1. amorphous (Al2O3)0.562(HfO2)0.266(SrO)0.172: ML-r2SCAN+rVV10 (remark: a learned potential made the glass) Young's modulus 131 GPa